Si2SnBi2O10 (P-1), at 300 K
functional: ML-DFT-r2SCAN
lattice thermal conductivity: 3.16 W/(m K)

tetragonal Se4SiZn2 (I-42m, #121), temperature: 300 K
functional: ML-DFT-r2SCAN
lattice thermal conductivity: 7.8 W/(m K)

hexagonal Ca6VO5 (calcium vanadium oxide) (P63/mcm, #193), temperature: 300 K
functional: ML-DFT-r2SCAN
lattice thermal conductivity: 7.4 W/(m K)

hexagonal Cl2GdH (P63/mmc, #194), temperature: 300 K
functional: ML-r2SCAN+rVV10
lattice thermal conductivity: 8.3 W/(m K)